Properties predicted by machine learning for materials that may not exist (not first-principles results):

cubic TiN(100) contact on rhombohedral AlF3(01-12) by ML-r2SCAN+rVV10 with HSE06 band edges (remark: this method failed a lab check) -> electron barrier 1.82 eV
NaSiFeHfO6 in R3, #146 by ML-HSE06, on the structure from r2SCAN+U -> electronic permittivity 3.74
LuBr2Cl in C2/m, #12 by ML-r2SCAN+rVV10 -> energy of formation -2.25 eV/atom
CuTm3GeS7 in P63, #173 by ML-HSE06 (remark: 4f levels left out) -> predicted band gap 2.75 eV
BiSb3Se4 in I-42m, #121, (101) facet by ML-RPBE -> adsorption energy of H by RPBE 0.36 eV
Fe2K3F9 in P63/mmc, #194, (10-10) facet by an ML model of the study of adsorption in HSE06 (starting from r2SCAN's structures) -> adsorption energy of CO by HSE06 -0.06 eV
magnesium aluminate (MgAl2O4) in Fd-3m, #227, H interstitial defect (H_i) by an ML model of the study of a defect (r2SCAN, against HSE06's band edges) (remark: further charges may be stable) -> defect's formation energy in mid-gap, under the growth that favours it 2.15 eV
a-Al2O3-MgO-SiO2-La2O3 (27.9 mol% Al2O3, 24.5 mol% SiO2 and 8.2 mol% La2O3, balance MgO) by ML-r2SCAN (remark: a learned potential made the glass) -> predicted gap with tail states 4.10 eV
PrSb3O14P2 in R-3m, #166 by ML-r2SCAN+rVV10 (remark: 4f levels left out) -> predicted band gap 3.31 eV
MoEr2O5 in C2/m, #12 by ML-r2SCAN (remark: without LO-TO splitting) -> top optical phonon 748 cm-1
a-Se54Sb19La16Te11 by ML-r2SCAN (remark: a learned potential made the glass) -> static dielectric constant 27.5
Pt2Ni3Mn3 in Immm, #71 by ML-r2SCAN -> bulk modulus 176 GPa